| compound | symmetry | case | method | remark | result |
|---|---|---|---|---|---|
| Sc2Zn4Ga3Cu2Ge3 | P1 | - | ML-DFT-r2SCAN | - | plasma frequency 4.14 eV |
| ScIn3/BeTe(110) interface | - | - | ML-DFT-r2SCAN | - | interface energy 0.15 J/m² |
| palladium in ruthenium at 850 K | - | - | ML-DFT-r2SCAN | - | free energy of segregation to grain boundaries -0.38 eV |
| Fr2LiEuBr6 | Fm-3m | - | ML-r2SCAN+rVV10 | without LO-TO splitting | highest zone-center phonon frequency 219 cm-1 |
| ZnGeSb2 | I-42d | at 300 K | ML-DFT-r2SCAN | - | isotopically pure lattice thermal conductivity 17.0 W/(m K) |
| monolayer SnS on HfSiS | - | - | ML-r2SCAN+rVV10 with HSE06 band edges | this method failed a lab check | electron barrier 1.60 eV |
| Bi3VO7 | Cmcm | Bi migration by the vacancy mechanism, charge: 3, path: the easiest | ML-HSE06 on a learned potential's paths | - | migration barrier 1.58 eV |
| ZrRhCo intermetallic | Imma | (101) surface | ML-BEEF-vdW, on RPBE's structures | - | adsorption energy of O by BEEF-vdW -2.16 eV |
| amorphous As27Se24S37Te12 | - | - | ML-r2SCAN+rVV10 | a learned potential made the glass | density 3.84 g/cm³ |
| Au2(WO3)2(WO4) | Cmc21 | Si substituting for W | an ML model of the study of a defect (r2SCAN+rVV10, against HSE06's band edges) | further charges may be stable | defect's formation energy in mid-gap, under the growth that favours it 2.18 eV |
| CsCaAsS4 | P21/m | As vacancy, in the growth that favours it most | ML-r2SCAN+rVV10 with HSE06 band edges | further charges may be stable | formation energy with Fermi level in mid gap 1.66 eV |
| non-crystalline Te49Ge43As8 | - | - | ML-r2SCAN+rVV10 | a learned potential made the glass | density 5.43 g/cm³ |
| Zr2Ti7Al5Ni2 | Im-3m | - | ML-DFT-r2SCAN | - | mean linear thermal expansion at 300 K 8.6 ppm/K |
| lithium tungsten selenide LiW6Se8 | R-3 | (10-11) surface | ML-RPBE | - | adsorption energy of O by RPBE 0.53 eV |
| orthorhombic Ru2Si(001)/B1 MgO(100) stack | - | - | ML-r2SCAN+rVV10 | this method failed a lab check | work of separation 0.86 J/m² |
| potassium iron telluride K4FeTe3 | Cc | - | ML-r2SCAN, averaged at 300 K, over all directions | - | mean hole mass 17.3 mₑ |
| ZnAlAsS | R3m | Zn vacancy, in the growth that favours it most | ML-r2SCAN with HSE06 band edges | further charges may be stable | formation energy with Fermi level in mid gap 1.24 eV |
| Pd9PtBi2 intermetallic | P4/mmm | (113) surface | an ML model of the study of adsorption in HSE06 (starting from r2SCAN's structures) | - | adsorption energy of H by HSE06 -0.78 eV |
| MgBe2N2 | I4/mcm | - | ML-DFT-r2SCAN | - | static dielectric constant 12.5 |
| copper scandium vanadium oxide Cu3Sc4V6O24 | P-1 | (010) surface | ML-r2SCAN+U | - | ionization energy 7.55 eV |
| calcium nickel arsenide CaNi2As2 | I4/mmm | Ca vacancy (V_Ca) diffusion, path: the easiest | ML-r2SCAN on a learned potential's paths | - | migration barrier 2.46 eV |
| non-crystalline Al2O3-BaO-La2O3-Ga2O3 (37.1 mol% Al2O3, 17.7 mol% La2O3 and 6.5 mol% Ga2O3, balance BaO) | - | - | ML-r2SCAN+rVV10 | a learned potential made the glass | formation energy -3.24 eV/atom |
| amorphous Hf86Sr14 oxide | - | - | ML-DFT-r2SCAN | a learned potential made the glass | static dielectric constant 17.8 |
| AlAs1−xSbx (x = 0.4375)/HgS1−xSex (x = 0.4375) interface, pseudomorphic on GaAs(110) | - | - | ML-HSE06 with spin–orbit coupling | this method failed a lab check | hole barrier from the first layer into the second 0.27 eV |